Calculated results with some random noise added

Calculations on the complex formed by a Sn-on-Hf substitution and a S-on-O substitution in m-HfO₂ with approximate DFT-HSE06 (remark: a level of S_O–Sn_Hf may be missing) yield a binding energy (positive if they attract) (S_O(+4) + Sn_Hf(0) → S_O–Sn_Hf(+4)) of 0.45 eV.